Machine-learning estimates, not calculations

Q: What does surrogate HSE06 give for Sb on Ca's site next to interstitial Ni in fluorite CaF2 (remark: shallow levels aren't counted)?
A: The thermodynamic charge transition level (+1/-1) from the valence band is 6.33 eV.

Q: What does estimated HSE06 give for Cl substituting for N next to the Y_Al substitutional defect in wurtzite AlN (remark: shallow levels aren't counted)?
A: The transition level above valence band (+1/0) is 4.81 eV.

Task: estimate the surrogate HSE06 result for the Se_O-V_O pair in θ-Al2O3 [C2/m].
Answer: energy gain upon Se_O(+1) + v_O(+2) → Se_O–v_O(+3) -0.26 eV

Task: estimate the estimated HSE06 result for Ta on Zr's site next to W on Zr's site in monoclinic ZrO2 [P21/c].
Answer: fixed-charge binding energy for Ta_Zr(0) + W_Zr(-1) + e⁻ → Ta_Zr–W_Zr(-2) 0.15 eV

Task: estimate the ML-predicted HSE06 result for substitutional Mg on the Hf site paired with substitutional Fe on the Zr site at nearest-neighbour distance in HfZrO4 [Pc] (an ordered alloy) (remark: shallow levels aren't counted).
Answer: transition level below conduction band (+1/0) 4.8 eV

Task: estimate the ML-predicted HSE06 result for the 1NN complex of the F-on-C substitution with the C interstitial in 4H-SiC [P63mc].
Answer: binding energy (attraction positive) for F_C(+1) + C_i(+1) → F_C–C_i(+2) 2.88 eV

Task: estimate the ML-HSE06 result for Cu migration by the interstitial mechanism in C [Fd-3m] (diamond-cubic, charge -1).
Answer: migration energy 2.44 eV

Q: What does ML-HSE06 give for a complex of a Ca atom occupying a Ge site and Si replacing a Ge atom in rutile GeO2 (remark: shallow levels aren't counted)?
A: The location of ε(+1/0) above the valence band edge is 0.36 eV.

Q: What does ML-predicted HSE06 give for substitutional Fe on the Si sublattice paired with La in place of one Si atom in β-Si3N4 (remark: shallow levels aren't counted)?
A: The 0/-1 charge-state transition energy above the VBM is 1.24 eV.

Task: estimate the surrogate HSE06 result for diffusing In interstitials [+1] in zinc-blende CdTe.
Answer: migration barrier 0.97 eV

Task: estimate the ML-estimated HSE06 result for an extra Cu atom between lattice sites and the Ta_Zn substitutional defect side by side in B4 ZnO.
Answer: binding energy (positive if they attract) (Fermi level at mid-gap) -1.26 eV

Q: What does ML-predicted HSE06 give for a Na atom at an interstitial site beside a Hf vacancy in monoclinic HfO2?
A: The binding energy of the complex formed via v_Hf(+1) + Na_i(+1) → v_Hf–Na_i(+2) is 1.48 eV.